Learned estimates of DFT results (not calculations):

ML-r²SCAN with HSE06 band edges gives a Nb substitutional on W in CuInW₂O₈ (C2/c) (remark: further charges may be stable) a (0/−) defect level above the top of the valence band of 0.28 eV.

ML-r²SCAN with HSE06 band edges predicts that a Ti self-interstitial in Al₂Ti₂O₇ (C2/c) (remark: further charges may be stable) has a (0/−) defect level above the top of the valence band of 4.79 eV.

ML-r²SCAN+rVV10 with HSE06 band edges predicts that a Ho substitutional on Te in ZnMoTeO₆ (P2₁2₁2) (remark: further charges may be stable; 4f levels left out) has a (0/−) defect level above the top of the valence band of 1.34 eV.

ML-DFT-HSE06 predicts that an Al substitutional on Si in BaSi₇N₁₀ (Pc) (remark: further charges may be stable) has a (0/−) defect level above the top of the valence band of 0.88 eV.

ML-DD-RSH-CAM gives a Li substitutional on Zn in Ag₂Zn₃F₈ (C2/m) (remark: further charges may be stable) a (0/−) defect level above the top of the valence band of 2.75 eV.

ML-r²SCAN+rVV10 with HSE06 band edges gives a Br substitutional on Te in BaTe₂ (I4/mcm) (remark: further charges may be stable) a (0/−) defect level above the top of the valence band of 0.28 eV.

ML-r²SCAN with HSE06 band edges gives a N substitutional on O in Hf(CO₃)₂ (P1̄) (remark: further charges may be stable) a (0/−) defect level above the top of the valence band of 2.61 eV.

ML-r²SCAN+rVV10 with HSE06 band edges predicts that a Sn substitutional on Bi in Ca₂Bi₂Se₅ (P3̄m1) (remark: further charges may be stable) has a (0/−) defect level above the top of the valence band of 0.62 eV.

ML-r²SCAN with HSE06 band edges gives a C substitutional on As in Ca₃Al₂As₄ (C2/c) (remark: further charges may be stable) a (0/−) defect level above the top of the valence band of 0.00 eV.

ML-DFT-HSE06 predicts that N on Se's site in Zn2TeSe (P3m1) (remark: further charges may be stable) has a (0/−) defect level above the top of the valence band of 0.07 eV.

ML-DFT-HSE06 predicts that a Li substitutional on Zn in CdZnSi₂P₄ (I4̄) (remark: further charges may be stable) has a (0/−) defect level above the top of the valence band of 0.04 eV.

ML-DFT-HSE06 gives a S substitutional on F in BaYF₅ (C2/c) (remark: further charges may be stable) a (0/−) defect level above the top of the valence band of 4.41 eV.

ML-DFT-r2SCAN predicts that an Al substitutional on Ti in TiO₂ (I4₁/amd) (remark: further charges may be stable) has a (0/−) defect level above the top of the valence band of 0.70 eV.

ML-r²SCAN with HSE06 band edges gives an O self-interstitial in Ba₄AgAuO₆ (Cmcm) (remark: further charges may be stable) a (0/−) defect level above the top of the valence band of 1.32 eV.

ML-DD-RSH-CAM gives a N vacancy defect in InAl₃N₄ (Pm) (remark: further charges may be stable) a (0/−) defect level above the top of the valence band of 4.28 eV.

ML-r²SCAN with HSE06 band edges predicts that a F substitutional on Te in BaZr₂TeO₈ (Cmmm) (remark: further charges may be stable) has a (0/−) defect level above the top of the valence band of 1.60 eV.

ML-DD-RSH-CAM predicts that a Li substitutional on Mg in RbMgF₃ (P6₃/mmc) (remark: further charges may be stable) has a (0/−) defect level above the top of the valence band of 4.05 eV.

ML-r²SCAN with HSE06 band edges predicts that a Li substitutional on Hg in Hg₂ZnSe₂S (Cmc2₁) (remark: further charges may be stable) has a (0/−) defect level above the top of the valence band of 0.02 eV.

ML-DFT-HSE06 gives a S self-interstitial in CuMg₂GaS₄ (I4̄2m) (remark: further charges may be stable) a (0/−) defect level above the top of the valence band of 2.09 eV.

ML-r²SCAN with HSE06 band edges gives a K vacancy defect in K₄TiSiF₁₂ (P3̄m1) (remark: further charges may be stable) a (0/−) defect level above the top of the valence band of 2.24 eV.

ML-DFT-HSE06 predicts that N on Se's site in Mg2Zn3SeS4 (I-4m2) (remark: further charges may be stable) has a (0/−) defect level above the top of the valence band of 0.77 eV.

ML-r²SCAN+rVV10 with HSE06 band edges gives a N substitutional on Se in Bi₃InSn₂Se₈ (C2/m) (remark: further charges may be stable) a (0/−) defect level above the top of the valence band of 0.00 eV.

ML-r²SCAN+rVV10 with HSE06 band edges predicts that Pm on W's site in WMoS4 (Amm2) (remark: further charges may be stable; 4f levels left out) has a (0/−) defect level above the top of the valence band of 0.11 eV.

ML-r²SCAN with HSE06 band edges predicts that an Al substitutional on Si in BaHfSi₃O₉ (P6̄c2) (remark: further charges may be stable) has a (0/−) defect level above the top of the valence band of 1.67 eV.